Surrogate-model predictions

estimated DFT-HSE06 gives the Be-Cl pair (BeIn–ClO) in cubic indium sesquioxide a binding energy Eb (positive if bound) for neutral defects of 2.83 eV.